Surrogate-model predictions

crystal; symmetry; case; functional; remark; result
ordered Hf0.5Zr0.5O2; Pc; La-for-Zr substitution neighboring a Ta-for-Zr substitution (La_Zr–Ta_Zr), ordered arrangement of the alloy atoms; ML-HSE06; shallow levels aren't counted; transition level above valence band (-1/-2) 5.23 eV
monoclinic ZrO2; P2_1/c; N interstitial neighboring a native O interstitial (N_i–O_i); surrogate HSE06; shallow levels aren't counted; transition level above valence band (+1/0) 2.28 eV
sapphire (Al2O3); -; Ge-for-Al substitution neighboring a Li-for-Al substitution (Ge_Al–Li_Al); surrogate HSE06; shallow levels aren't counted; transition level above valence band (0/-1) 1.07 eV
HfSiO4; I4_1/amd; La-for-Hf substitution neighboring the H interstitial (La_Hf–H_i); ML-HSE06; shallow levels aren't counted; transition level above valence band (0/-2) 5.05 eV
β-Ga2O3; -; As-for-Ga substitution neighboring a Zn-for-Ga substitution (As_Ga–Zn_Ga); estimated HSE06; shallow levels aren't counted; transition level above valence band (+2/+1) 0.32 eV
4H-SiC; P6_3mc; Be-for-Si substitution neighboring a Zr-for-Si substitution (Be_Si–Zr_Si); ML-estimated HSE06; shallow levels aren't counted; transition level above valence band (-1/-2) 1.16 eV
zinc-blende GaSb; F-43m; Be on Ga's site next to interstitial F; ML-HSE06; shallow levels aren't counted; transition level above valence band (0/-2) 0.43 eV
zinc-blende InP; F-43m; N on P's site next to Re on In's site; estimated HSE06; shallow levels aren't counted; transition level above valence band (+2/+1) 0.48 eV
cubic Sc2O3; Ia-3; Ge-for-Sc substitution neighboring a Sn-for-Sc substitution (Ge_Sc–Sn_Sc); ML-estimated HSE06; shallow levels aren't counted; transition level above valence band (+2/0) 3.75 eV
hexagonal La2O3; P-3m1; Hf on La's site next to interstitial Mn; ML-HSE06; shallow levels aren't counted; transition level above valence band (+4/+3) 2.1 eV
wurtzite AlN; -; Mn-for-Al substitution neighboring the C interstitial (Mn_Al–C_i); ML-predicted HSE06; shallow levels aren't counted; transition level above valence band (+2/+1) 1.16 eV
diamond cubic Si; Fd-3m; Be interstitial neighboring the N interstitial (Be_i–N_i); estimated HSE06; shallow levels aren't counted; transition level above valence band (+1/-1) 1.03 eV
zincite (ZnO); -; Sb-for-Zn substitution neighboring a Sn-for-Zn substitution (Sb_Zn–Sn_Zn); ML-HSE06; shallow levels aren't counted; transition level above valence band (+3/+2) 1.81 eV
C; Fd-3m; O on C's site next to Sb on C's site; ML-HSE06; shallow levels aren't counted; transition level above valence band (+2/+1) 0.22 eV
2H-WS2; P63/mmc; O on S's site next to interstitial Ni; surrogate HSE06; shallow levels aren't counted; transition level above valence band (+1/0) 0.61 eV
polar orthorhombic HfO2; Pca2_1; Se-for-O substitution neighboring the Mn interstitial (Se_O–Mn_i); ML-predicted HSE06; shallow levels aren't counted; transition level above valence band (+8/+7) 0.22 eV
alpha-GaN; -; Nb-for-Ga substitution neighboring the H interstitial (Nb_Ga–H_i); ML-predicted HSE06; shallow levels aren't counted; transition level above valence band (+1/0) 2.57 eV
MgO; Fm-3m; K on Mg's site next to Y on Mg's site; estimated HSE06; shallow levels aren't counted; transition level above valence band (+1/0) 0.42 eV
ZnGaInO4; P2/m; O antisite on the In site neighboring a Si-for-Ga substitution (O_In–Si_Ga), ordered arrangement of the alloy atoms; ML-predicted HSE06; shallow levels aren't counted; transition level above valence band (+2/+1) 1.68 eV
zinc-blende GaAs; -; Cl-for-As substitution neighboring a W-for-Ga substitution (Cl_As–W_Ga); ML-estimated HSE06; shallow levels aren't counted; transition level above valence band (0/-1) 1.33 eV
quartz-type GeO2; -; In-for-Ge substitution neighboring a Mg-for-Ge substitution (In_Ge–Mg_Ge); surrogate HSE06; shallow levels aren't counted; transition level above valence band (+1/0) 0.92 eV
alpha-SnO; P4/nmm; C interstitial neighboring the C interstitial (C_i–C_i); ML-estimated HSE06; shallow levels aren't counted; transition level above valence band (+2/0) 0.39 eV
2H-WSe2; -; Mo-for-W substitution neighboring a Si-for-Se substitution (Mo_W–Si_Se); ML-estimated HSE06; shallow levels aren't counted; transition level above valence band (-1/-2) 1.21 eV
rhombohedral AlLaO3; R-3c; Li-for-La substitution neighboring the Ni interstitial (Li_La–Ni_i); ML-predicted HSE06; shallow levels aren't counted; transition level above valence band (+1/0) 1.68 eV